Approximate values: calculated results with some random noise added.

For the pair binding energy (Ge_Si⁻² + Hf_Si⁰ ⇌ (Ge_Si–Hf_Si)⁻², energy cost of separating the pair) of a hafnium-on-silicon substitution paired with a germanium-on-silicon substitution in β-Si3N4, approximate DFT-HSE06 yields 0.97 eV.
The short answer is that the approximate DFT-HSE06 pair binding energy (v_Al⁰ + H_i⁺¹ ⇌ (v_Al–H_i)⁺¹, energy cost of separating the pair) for hydrogen in an interstitial position paired with a missing aluminum atom in AlN (remark: v_Al can rearrange into a lower defect) is about 2.64 eV.
The pair binding energy (Mg_Zn⁰ + W_In⁺³ ⇌ (Mg_Zn–W_In)⁺³, energy cost of separating the pair) that approximate PBE0 assigns to a tungsten-on-indium substitution paired with a magnesium-on-zinc substitution in monoclinic InGaZnO4 (No. 10, compositionally ordered alloy) (remark: Mg_Zn–W_In(+3) may not be converged; W_In(+3) may not be converged) is about -0.01 eV.
In the case of a silicon-on-scandium substitution paired with a fluorine-on-oxygen substitution in bixbyite Sc2O3, the pair binding energy (Fermi level at the host's own trapped hole's level, energy cost of separating the pair) from approximate DFT-HSE06 is about 0.32 eV.
The approximate DFT-r2SCAN pair binding energy (Sn_Ga⁺¹ + F_i⁻¹ ⇌ (Sn_Ga–F_i)⁰, energy cost of separating the pair) for Sn on Ga's site next to interstitial F in wurtzite GaN (P63mc) (remark: F_i can rearrange into a lower defect) is 0.85 eV.
Approximate DFT-HSE06 puts the pair binding energy (Be_Si⁻¹ + Mg_Si⁻¹ ⇌ (Be_Si–Mg_Si)⁻², energy cost of separating the pair) for Be on Si's site next to Mg on Si's site in 4H-SiC (P63mc) at about 0.1 eV.
